Formula & Symmetry & Case & Functional & Remark & Result \\
\hline
BaInF5 & C2/c & - & ML-DFT (r2SCAN) & - & e⁻ polaron eff. mass 1.97 m_e \\
HgZn2Se3 & Cc & Cl on Se's site, in the growth that favours it most & ML-r²SCAN+rVV10 with HSE06 band edges & further charges may be stable & formation energy (charge +1, Fermi level at VBM) -0.37 eV \\
Ag$_2$GaAlO$_4$ & P$\bar{3}$m1 & - & ML-r²SCAN+rVV10 shifted to the HSE06 gap & - & long-wavelength refractive index 2.22 \\
GdWO$_6$ & R$\bar{3}$ & - & ML-r²SCAN+U & - & FM stabilisation energy against the most favourable competing order 0 meV per magnetic atom \\